Learned estimates of DFT results for materials that may not exist (not first-principles results):

## orthorhombic AcTh2GeIn4 (Fdd2)
ML-HSE results
heat of formation: -0.56 eV atom⁻¹

## triclinic C7H8O2S (P-1)
ML-r²SCAN+U results
optical permittivity ε_opt: 2.91

## tetragonal Ni2Rh2YC (I4/mmm)
ML-r²SCAN results
electrical resistivity at 300 K: 25.4 micro-ohm cm

## Sr3Ti2O7 (001) on a PbS (100) substrate
ML-r²SCAN+rVV10 with HSE06 band edges results
valence band discontinuity ΔEv (positive if higher in the film): -1.98 eV

## monoclinic IrOsSiP7 (Pc)
ML-r²SCAN results
estimated electronic band gap: 1.07 eV

## Mg (0001)/1L-MoSe2 contact
ML-r²SCAN+rVV10 with HSE06 band edges results
remark: this method failed a lab check
n-type barrier height: 0.54 eV

## monolayer GaTe on Ag(111)
ML-r²SCAN+rVV10 with HSE06 band edges results
remark: this method failed a lab check
n-type barrier height: 0.42 eV

## monoclinic Cd2AlCO3F5 (P21/c)
ML-r²SCAN results
effective mass of electrons: 0.58 m₀

## Np2Nb7Si7N3 (Pmma)
ML-r²SCAN results
electrical resistivity at 300 K: 92 micro-ohm cm

## Ca2CrO4 (Pnma), neutral O vacancy, O-rich
ML-r²SCAN+U results
formation enthalpy: 5.04 eV

## tetragonal AlPt2Li(0 0 1) surface (I4/mmm)
ML-r²SCAN results
work function: 3.48 eV

## orthorhombic K3RbSb2O5 (Fdd2)
ML-HSE results
optical permittivity ε_opt: 2.96

## orthorhombic La2PoO2(2 1 1) surface (Ibam)
ML-r²SCAN results
surface energy σ: 0.67 J/m²

## triclinic MgAgS2O7 (P-1)
ML-r²SCAN results
remark: without LO-TO splitting
highest optical phonon frequency at Γ: 1268 cm^-1

## InGaP2 (110)–CuAl2 interface
ML-r²SCAN with HSE06 band edges results
remark: this method failed a lab check
n-type barrier height: 0.80 eV

## orthorhombic Ga4Al3BaB3O16 (Cmc21)
ML-r²SCAN results
optical permittivity ε_opt: 3.07

## monoclinic U2MnRb2Se6 (C2/m), neutral U vacancy (VU), in the uranium-rich limit
ML-r²SCAN+rVV10 results
formation enthalpy: 4.45 eV

## LiZnAlO3 (P21/c)
ML-PBE0 results
optical permittivity ε_opt: 2.85

## TiN (100)/1L-α-In2Se3 (octahedral In down) contact
ML-r²SCAN+rVV10 with HSE06 band edges results
remark: this method failed a lab check
n-type barrier height: -0.55 eV

## rhombohedral Ta2BaAs2O11 (R-3m)
ML-HSE results
estimated electronic band gap: 4.50 eV

## BaCa2O3 (P-3m1), (10-12) surface
ML-RPBE results
RPBE adsorption energy of OH: 0.99 eV

## Ru(0001) on NbB(010) (CrB structure)
ML-r²SCAN+rVV10 results
remark: this method failed a lab check
ideal work of separation: 5.09 J/m²

## Rh7Ir3 (C2/m)
ML-r²SCAN results
bulk modulus K: 316 GPa

## orthorhombic Ir11Y6B5 (Pmm2)
ML-r²SCAN results
plasma frequency: 2.84 eV

## junction between Al0.625Ga0.375Sb and In0.9375Al0.0625P (substrate: InP(110))
ML-HSE06 with spin–orbit coupling results
remark: this method failed a lab check
conduction band discontinuity ΔEc (positive if higher in the second layer): -0.39 eV

## SiO2/HfO2 (amorphous, dipole layer: Zn oxide)
ML-r²SCAN results
remark: a learned potential made the glass; this method failed a lab check; the HfO2 is largely crystalline
Vth shift: -0.343 V

## tetragonal Ga3Nb3Mn3ZrGe3 (P4/mbm)
ML-GGA-PBEsol results
electrical resistivity at 300 K: 100 micro-ohm cm

## CdTe (001)–NiP3 interface
ML-r²SCAN with HSE06 band edges results
remark: this method failed a lab check
n-type barrier height: 0.54 eV

## AlCoSe3 (Pnma)
ML-r²SCAN+rVV10 results
heat of formation: -0.65 eV atom⁻¹

## junction between β-Al0.25In0.5Ga1.25O3 and β-Al1.5In0.5O3 (substrate: β-Ga2O3(010))
an ML model of a dielectric-dependent hybrid with spin–orbit coupling results
remark: this method failed a lab check
valence band discontinuity ΔEv (positive if higher in the first layer): 0.37 eV

## triclinic Pr5Si2O17S3F (P-1)
ML-r²SCAN results
heat of formation: -2.96 eV atom⁻¹

## monolayer PdSe2 on Ag(100)
ML-r²SCAN+rVV10 with HSE06 band edges results
remark: this method failed a lab check
n-type barrier height: 0.68 eV